Li$_{2}$P$_{3}$ [#12], neutral Va$_{\mathrm{P}}$ defect, P-rich chemical potentials by ML-r²SCAN → formation energy E$_{f}$ 1.13 eV
YSc$_{4}$ [#139], neutral Va$_{\mathrm{Sc}}$ defect, Sc-rich chemical potentials by ML-r²SCAN → formation energy E$_{f}$ 1.53 eV
Ti4P3 [I-43d], neutral P vacancy, P-rich by ML-r2SCAN+rVV10 → formation energy E$_{f}$ 3.61 eV
Ba$_{10}$Cu$_{3}$I$_{17}$ [#11], neutral Va$_{\mathrm{I}}$ defect, I-rich chemical potentials by ML-r2SCAN+rVV10 → formation energy E$_{f}$ 3.44 eV
MgHf2O5 [Cmcm], neutral O vacancy, O-rich by ML-r²SCAN → formation energy E$_{f}$ 6.86 eV
ordered SrSe$_{0.75}$S$_{0.25}$ [#123], neutral Va$_{\mathrm{Sr}}$ defect, Sr-rich chemical potentials by ML-r2SCAN+rVV10 → formation energy E$_{f}$ 7.35 eV
Fr2Ni3S4 [Fmmm], neutral Fr vacancy, Fr-rich by ML-r²SCAN → formation energy E$_{f}$ 2.90 eV
TlZnAsO4 [P21], neutral As vacancy, As-rich by ML-r²SCAN → formation energy E$_{f}$ 8.08 eV